Estimates, from a fitted model

ML-estimated melting point T_m [K]:
K9Er3Be2Cl22: 874
Ba3Br2F4: 1303
YCd2Pt2: 1518
HfCo3: 1681
Sc2Cr: 1473
CrGeO4: 1543
Tb26Al9Ru8: 1235
RbNaBr2: 901
Ga22W: 554
Nb3Se: 2074
LaNi2I3O2: 1244
ScHSe2: 1021
W0.75Ru0.25: 2678
Re3O7Cl7: 426
Na2TeBr6: 737
Cu3AsO4: 1100
Tl3PtCl5: 680
Na2TiO3: 1273
Ag3TbAl2Se6 (No. 82): 1245
ScAg3: 1286
LiSeCSb: 739
Tl6OI4: 665
NaGaS2: 1167
GeP2CuSe6: 772
PrO4: 1081
MgCo2I6: 775
Pb0.41Bi0.59: 501
K3AlSb2: 957
BrO: 270
Ge3Au5: 780
Ti0.96Hf0.04H2: 1340
BaP6: 1050